Estimates, from a fitted model

# ML-estimated band gap [electronvolts]; ML-estimated melting temperature [K]
YN$_5$C$_3$: 4.4 1083
Zn2AgSe3: 1.5 1281
SnCoZnBaO$_5$: 2.1 1716
La2Li0.2Cu0.8O4: 2.2 1961
PRhSe: 1.1 1684
Na2Sr(GeSe3)2: 2.3 907
NiMnHf$_2$F$_{12}$: 4.8 1257
TlVCs$_2$S$_4$: 2.0 1020
LiMg$_{0.8}$Ca$_{0.2}$VO$_4$: 3.4 1435
YSr$_2$SbO$_6$: 4.1 2465
Te$_{0.1}$SnSe$_{0.9}$: 0.68 979
Sn$_2$NaP$_3$: 1.4 867
MoCu$_2$Ca$_2$Br$_2$O$_6$: 1.9 1329
BaCoSN0.6O0.4: 0.78 1494
Ba$_3$Bi$_2$Te$_{0.25}$Se$_{0.75}$O$_9$: 2.5 1429
Pr$_{0.03}$TaEr$_{0.97}$O$_4$: 5.0 2210